Surrogate-model predictions

According to ML-estimated HSE06, a defect pair of niobium on the silicon site and arsenic on the oxygen site in α-quartz silicon(IV) oxide in P3221, no. 154 has an Eb (positive if bound) for EF at midgap of 2.54 eV. At the surrogate HSE06 level, Cd on Hf's site next to In on Hf's site in monoclinic HfO2 in P21/c shows an Eb (positive if bound) for Cd(Hf)[1+] + In(Hf)[0] ⇌ (Cd(Hf)–In(Hf))[1+] of 0.67 eV. According to ML-estimated HSE06, a defect pair of tin on the germanium site and aluminum on the germanium site in rutile germanium(IV) oxide in P42/mnm, no. 136 has an Eb (positive if bound) for EF at midgap of -0.01 eV. At the surrogate HSE06 level, a defect pair of beryllium at an interstitial site and hafnium on the gallium site in hexagonal gallium mononitride shows an Eb (positive if bound) for Hf(Ga)[1+] + Be(i)[2+] ⇌ (Hf(Ga)–Be(i))[3+] of -0.89 eV. According to ML-HSE06, Al on Si's site next to Au on Si's site in diamond cubic Si in Fd-3m has an Eb (positive if bound) for Al(Si)[1-] + Au(Si)[1-] ⇌ (Al(Si)–Au(Si))[2-] of 0.31 eV. At the surrogate HSE06 level, a defect pair of potassium at an interstitial site and beryllium on the titanium site in anatase (titanium(IV) oxide) shows an Eb (positive if bound) for Be(Ti)[2-] + K(i)[1+] ⇌ (Be(Ti)–K(i))[1-] of 0.86 eV. At the surrogate HSE06 level, a defect pair of manganese at an interstitial site and tin on the gallium site in β-gallium sesquioxide shows an Eb (positive if bound) for neutral defects of -0.03 eV. According to ML-estimated HSE06, a defect pair of oxygen on the nitrogen site and manganese on the aluminum site in 2H-aluminium nitride has an Eb (positive if bound) for neutral defects of 4.12 eV. At the ML-HSE06 level, a defect pair of fluorine at an interstitial site and potassium on the molybdenum site in 2H-moly disulfide in P63/mmc, no. 194 shows an Eb (positive if bound) for K(Mo)[1-] + F(i)[1-] ⇌ (K(Mo)–F(i))[2-] of 0.81 eV. According to estimated HSE06, a defect pair of beryllium at an interstitial site and substitutional gallium in carbon in Fd-3m, no. 227 has an Eb (positive if bound) for Ga(C)[1-] + Be(i)[0] ⇌ (Ga(C)–Be(i))[1-] of 0.24 eV. At the ML-estimated HSE06 level, a defect pair of scandium on the indium site and sulfur on the phosphorus site in zinc-blende indium monophosphide in F-43m, no. 216 shows an Eb (positive if bound) for S(P)[1+] + Sc(In)[0] ⇌ (S(P)–Sc(In))[1+] of 0.1 eV. At the ML-HSE06 level, a defect pair of sodium on the gallium site and calcium on the gallium site in cubic gallium(III) antimonide shows an Eb (positive if bound) for EF at the VBM of 0.32 eV.